Estimates, from a fitted model

ML-estimated band gap [eV]
LaMg4Ir3O12, 0.50
CsAlSe3, 2.3
K4Zn0.96Cd0.04P2 (R-3m), 1.6
KBe2InO3F2 (R32, No. 155), 5.6
Er3Al5S12, 3.3
CaPb3Fe4O12, 1.6
HfTl3F7, 4.8
In0.1Ga0.84As0.9P0.16, 1.5
PrErTe2O9, 3.5
Y3S3N, 2.5
In32Ir6Se21 (P31m, No. 157), 1.0
Ho0.4Al0.6VO4, 3.3
CsPbBr1.9Cl1.1, 2.5
RbTi3GaZn2O10, 3.4
Na3Eu5Zn3Te3O18, 2.9
Zn3PSb, 0.52
Ca2NdSbO6, 4.1
Al0.78Yb0.22N, 3.1
Na0.78Rb0.22Bi3S5 (Pnnm, No. 58), 1.0
YTlTe2, 1.0
Pb0.5Sn0.5Se, 0.23
SnSe4As2, 1.0
Ba3Sn0.55Bi2.45Se8, 0.75
YbRbCs2Cl6, 3.9
Cu11P6O26, 2.8
CaGeAg6S2O12, 2.7
Rb3Sc3Sb2Se3S6, 1.7
SbS2NO6, 4.1
Na3SBr, 3.5
K3Ta3B1.88N0.12O12, 4.2
Ag0.95Na0.05AlO2, 3.4
Cd2TaO4OH, 3.5